Surrogate-model predictions

* ZnTe, diffusing Mg interstitials in the +2 charge state, zinc-blende: surrogate r2SCAN migration energy 0.72 eV
* silicon, Al in interstitial configuration in the -1 charge state: ML-r2SCAN long-range migration barrier 1.03 eV